Predictions of a model fitted to DFT for known or invented materials

With ML-r2SCAN+U, we obtain for TiMnCrH8C4O8 in P-1 a hole mass of 19.0 m_e.

With ML-HSE06 with spin-orbit coupling where it matters, averaged at 300 K, over all directions, we obtain for Se2S in P2/c a mean hole mass in HSE06 of 0.91 mₑ.

With ML-r2SCAN+rVV10, we obtain for Cs2La2YAg3Se7 in Cmcm a hole mass of 0.81 m_e.

Calculations on C6H16Ge2O4Mo in P-1 with ML-r2SCAN+rVV10 yield a hole mass of 16.8 m_e.